Approximate values from a learned model (not first-principles results).

Ag2NbO3 (Pmma), neutral O vacancy, O-rich by ML-r²SCAN -> defect formation energy 4.0 eV
non-crystalline Si$_{0.086}$C$_{0.86}$N$_{0.054}$:H (7 at.% H, mass density 3.173 g cm⁻³) by ML-r²SCAN+rVV10 (remark: a learned potential made the glass) -> formation energy 0.5 eV/atom
Bi(0001)/Pt-terminated PtCoO$_2$(0001) stack by ML-r²SCAN+rVV10 (remark: this method failed a lab check) -> work of separation 2.8 J/m²
Ti$_5$Al$_3$Si$_8$Ni$_5$Rh (Cmmm, #65) by ML-r²SCAN -> predicted band gap 0.0 eV